La₃Tm₆CuIr₆Se₂₁O₅ in #8 was studied in ML-r2SCAN, where its electron Fröhlich coupling constant equals 1.40. Within ML-r2SCAN, Al₄Tl₄Po₃O₉ in #194 is found to have an electron Fröhlich coupling constant of 1.26. BaMgS₂ in #166 was studied in ML-r2SCAN+rVV10 and r2SCAN, where its electron Fröhlich coupling constant equals 1.93. Within ML-r2SCAN, potassium hydrogen sulfate in #14 is found to have an electron Fröhlich coupling constant of 3.9. Within ML-r2SCAN, ordered Sr₀.₂₅Ca₀.₇₅SO₃ in #11 is found to have an electron Fröhlich coupling constant of 7.5. TeSeO₂ in #72 was studied in ML-r2SCAN+rVV10 and r2SCAN, where its electron Fröhlich coupling constant equals 1.54. Na6Tl2As3S10 in P1 was studied in ML-r2SCAN, where its electron Fröhlich coupling constant equals 4.1. KTlTe in C2/m was studied in ML-r2SCAN, where its electron Fröhlich coupling constant equals 1.39. Within ML-r2SCAN, NaMnInO₄ in #62 is found to have an electron Fröhlich coupling constant of 2.37. Within ML-r2SCAN, ZrCrCO₇ in #2 is found to have an electron Fröhlich coupling constant of 6.7. Within ML-r2SCAN, Ba₂Mg₂Po₄MoO₁₅ in #18 is found to have an electron Fröhlich coupling constant of 4.0. Within ML-r2SCAN, Cd₃InGaO₆ in #160 is found to have an electron Fröhlich coupling constant of 0.79.